Estimated by a model fitted to DFT

Compound	Symmetry	Case	Functional	Remark	Result
MgO	Fm-3m	rhenium hopping between interstitial positions, rock-salt, neutral	ML-HSE	-	migration barrier 1.09 eV
2H-AlN	-	defect pair of a chlorine interstitial and a nitrogen self-interstitial	surrogate HSE	-	E$_{bind}$ for Cl$_\text{i}^{1+}$ + N$_\text{i}^{1+}$ ⇌ (Cl$_\text{i}$–N$_\text{i}$)$^{2+}$ (> 0 is attractive) 0.43 eV
ZnTe	F-43m	Zr migration by the vacancy mechanism, zinc-blende, on Zn's site, paired with a vacancy of Zn, charge -2	ML-estimated r²SCAN	-	migration barrier 1.54 eV
InGaZnO$_{4}$	P2/m	defect pair of beryllium incorporated on the indium sublattice and a vacant zinc site, atomically ordered alloy	estimated HSE	-	E$_{bind}$ for Be$_\text{In}^{1-}$ + Vac$_\text{Zn}^{1-}$ ⇌ (Be$_\text{In}$–Vac$_\text{Zn}$)$^{2-}$ (> 0 is attractive) 0.18 eV
hafnon (HfSiO$_{4}$)	-	defect pair of barium incorporated on the hafnium sublattice and yttrium incorporated on the hafnium sublattice	ML-HSE	-	E$_{bind}$ for Fermi energy at the conduction band edge (> 0 is attractive) -0.61 eV
Ir	Fm-3m	vacancy-assisted diffusion of substitutional gold on iridium sites, fcc	estimated r²SCAN	-	migration barrier 2.47 eV
LaAlO$_{3}$	R-3c	silicon hopping between interstitial positions, rhombohedral, +4 charge state	ML-r²SCAN	-	migration barrier 2.58 eV
corundum (Al$_{2}$O$_{3}$)	-	defect pair of tellurium incorporated on the oxygen sublattice and a fluorine interstitial	ML-estimated HSE	shallow levels aren't counted	charge-state transition level (2+/3+) referenced to the VBM 1.16 eV
wurtzite ZnO	P6$_{3}$mc	defect pair of a hydrogen interstitial and a lithium interstitial	ML-HSE	-	E$_{bind}$ for H$_\text{i}^{1+}$ + Li$_\text{i}^{1+}$ ⇌ (H$_\text{i}$–Li$_\text{i}$)$^{2+}$ (> 0 is attractive) -0.34 eV
cubic Y$_{2}$O$_{3}$	Ia-3	defect pair of silicon incorporated on the yttrium sublattice and a sodium interstitial	surrogate HSE	shallow levels aren't counted	charge-state transition level (1-/0) referenced to the VBM 5.02 eV
monoclinic HfO2	P21/c	interstitial Co next to interstitial O	ML-estimated HSE	-	E$_{bind}$ for neutral pair from neutral constituents (> 0 is attractive) 3.4 eV
4H-SiC	-	defect pair of scandium incorporated on the silicon sublattice and a chlorine interstitial	surrogate HSE	-	E$_{bind}$ for neutral pair from neutral constituents (> 0 is attractive) 3.77 eV
ordered Hf$_{0.5}$Zr$_{0.5}$O$_{2}$	Pc	defect pair of strontium incorporated on the zirconium sublattice and a sodium interstitial, atomically ordered alloy	ML-predicted HSE	-	E$_{bind}$ for Sr$_\text{Zr}^{2-}$ + Na$_\text{i}^{1-}$ ⇌ (Sr$_\text{Zr}$–Na$_\text{i}$)$^{3-}$ (> 0 is attractive) 0.26 eV
wurtzite GaN	P6$_{3}$mc	defect pair of a vacant nitrogen site and a lithium interstitial	estimated HSE	shallow levels aren't counted	charge-state transition level (1+/2+) under the CBM 0.82 eV
zinc-blende GaSb	F-43m	Mo on Ga's site next to interstitial Cl	surrogate HSE	shallow levels aren't counted	charge-state transition level (1-/0) referenced to the VBM 0.58 eV
wurtzite BeO	-	defect pair of carbon incorporated on the beryllium sublattice and silicon incorporated on the beryllium sublattice	ML-estimated HSE	-	E$_{bind}$ for C$_\text{Be}^{0}$ + Si$_\text{Be}^{0}$ ⇌ (C$_\text{Be}$–Si$_\text{Be}$)$^{0}$ (> 0 is attractive) 2.09 eV
diamond cubic Si	Fd-3m	Ag on Si's site next to interstitial Cl	surrogate HSE	-	E$_{bind}$ for Ag$_\text{Si}^{1-}$ + Cl$_\text{i}^{1+}$ ⇌ (Ag$_\text{Si}$–Cl$_\text{i}$)$^{0}$ (> 0 is attractive) 1.28 eV
molybdenite (MoS$_{2}$)	P6$_{3}$/mmc	defect pair of boron incorporated on the molybdenum sublattice and a vacant molybdenum site	estimated HSE	shallow levels aren't counted	charge-state transition level (3-/2-) under the CBM 0.47 eV
zinc-blende Si$_{0.5}$Ge$_{0.5}$	F-43m	defect pair of aluminum incorporated on the silicon sublattice and nitrogen incorporated on the silicon sublattice, atomically ordered alloy	ML-predicted HSE	-	E$_{bind}$ for Fermi energy at the conduction band edge (> 0 is attractive) -0.01 eV
monoclinic Ga$_{2}$O$_{3}$	-	defect pair of molybdenum incorporated on the gallium sublattice and molybdenum incorporated on the gallium sublattice	ML-predicted HSE	shallow levels aren't counted	charge-state transition level (0/1+) referenced to the VBM 3.07 eV
zinc-blende GaP	F-43m	defect pair of sulfur incorporated on the phosphorus sublattice and tungsten incorporated on the gallium sublattice	ML-HSE	shallow levels aren't counted	charge-state transition level (0/1+) referenced to the VBM 1.36 eV
La$_{2}$O$_{3}$	P-3m1	sulfur hopping between interstitial positions, hexagonal, neutral	ML-r²SCAN	-	migration barrier 0.9 eV
ZB GaAs	-	defect pair of lanthanum incorporated on the gallium sublattice and lithium incorporated on the gallium sublattice	estimated HSE	shallow levels aren't counted	charge-state transition level (1-/0) referenced to the VBM 0.22 eV
ZrO$_{2}$	P4$_{2}$/nmc	gold hopping between interstitial positions, tetragonal, +1 charge state	estimated r²SCAN	-	migration barrier 1.5 eV
sinoite (Si$_{2}$N$_{2}$O)	-	defect pair of titanium incorporated on the silicon sublattice and a vacant nitrogen site	ML-predicted HSE	-	E$_{bind}$ for Ti$_\text{Si}^{1-}$ + Vac$_\text{N}^{1-}$ ⇌ (Ti$_\text{Si}$–Vac$_\text{N}$)$^{2-}$ (> 0 is attractive) 0.92 eV
BAs	F-43m	vacancy-assisted diffusion of substitutional sodium on boron sites, zinc-blende, -1 charge state	estimated HSE	-	migration barrier 3.9 eV
alpha-SnO	P4/nmm	Si on O's site next to Si on O's site	ML-estimated HSE	-	E$_{bind}$ for neutral pair from neutral constituents (> 0 is attractive) 1.28 eV
LiTaO$_{3}$	R3c	antimony hopping between interstitial positions, rhombohedral, +1 charge state	surrogate HSE	-	migration barrier 1.2 eV
alpha-quartz SiO2	P3221	Cd on Si's site next to Sb on Si's site	ML-estimated HSE	shallow levels aren't counted	charge-state transition level (3-/1-) referenced to the VBM 6.38 eV
Cu$_{2}$O	Pn-3m	sulfur hopping between interstitial positions, cuprite, +2 charge state	surrogate r²SCAN	-	migration barrier 0.83 eV
InP	F-43m	molybdenum hopping between interstitial positions, zinc-blende, +4 charge state	ML-predicted r²SCAN	-	migration barrier 1.88 eV
zinc-blende ZnS	F-43m	Al on Zn's site next to O on S's site	ML-HSE	-	E$_{bind}$ for Al$_\text{Zn}^{1+}$ + O$_\text{S}^{0}$ ⇌ (Al$_\text{Zn}$–O$_\text{S}$)$^{1+}$ (> 0 is attractive) 0.2 eV